| crystal | space group | system | method | remark | result |
|---|---|---|---|---|---|
| Sn₄Si₂TeSeS₆ | P1 | substitutional F impurity at the Se site | ML-HSE06 | further charges may be stable | transition level above valence band (0/-1) 1.5 eV |
| Nb₄Sn₂Te₁₃W₂Br₂ | I4̄m2 | - | ML-r2SCAN+rVV10 | - | energy of formation -0.4 eV/atom |
| HBi₂S₃Cl | P2₁/m | Cl-on-S antisite | ML-r2SCAN+rVV10 with HSE06 band edges | further charges may be stable | transition level above valence band (+1/0) 1.9 eV |
| Cd (101̄0) contact to ML PtS₂ | - | - | ML-r2SCAN+rVV10 with HSE06 band edges | this method failed a lab check | electron barrier 0.7 eV |
| SrSnO3/YScO3 on LaInO3(001) | - | - | an ML model of a dielectric-dependent hybrid+SOC | this method failed a lab check | hole barrier from the first layer into the second -0.7 eV |
| Ti₂N on a Cd₂SeTe (001) substrate | - | - | ML-r2SCAN | - | interface energy 0.5 J/m² |
| Li2PdNi | F-43m | - | ML-r2SCAN+rVV10 | - | shear modulus 32 GPa |
| CuRuO₃(001) surface | Pmmm | - | ML-RPBE | - | adsorption energy of H by RPBE -0.8 eV |
| Zn₂Si₂SbAs₃ | C2 | substitutional P impurity at the Si site | an ML model of the study of a defect (r2SCAN, against HSE06's band edges) | further charges may be stable | defect's formation energy in mid-gap, under the growth that favours it 1.6 eV |
| CsZn2(BO3)I2 | R32 | - | ML-HSE06 | - | electronic permittivity 2.8 |
| Y2TeO6 | P212121 | (001) surface, from the bulk band edges | ML-HSE06 | - | ionization energy 7.7 eV |
| interface of In₀.₂₅Al₀.₁₈₇₅Ga₀.₅₆₂₅As with InGaP (50% In), coherently strained to (001)-oriented GaAs | - | - | ML-HSE06+SOC | this method failed a lab check | hole barrier from the first layer into the second 0.5 eV |
| Mg₂RuCl₆ | R3̄ | - | ML-r2SCAN+rVV10 | without LO-TO splitting | top optical phonon 345 cm-1 |
| LaAlGe₃O₉ | R3̄ | - | ML-r2SCAN | - | estimated band gap 4.5 eV |
| Ba0.5Sr0.5HfO3/Sr0.5Pb0.5ZrO3 on LaAlO3(001) | - | - | an ML model of a dielectric-dependent hybrid+SOC | this method failed a lab check | electron barrier from the first layer into the second -0.5 eV |
| scandium molybdate (Sc₂Mo₃O₁₂) | Pbcn | - | ML-HSE06 | - | static permittivity 9 |